Rough figures, taken from calculations and perturbed at random

At the approximate HSE06 level, Cl migration by the interstitial mechanism in GaN [P63mc] (wurtzite, charge -1) shows an Em in the (0 0 1) plane of 1.24 eV.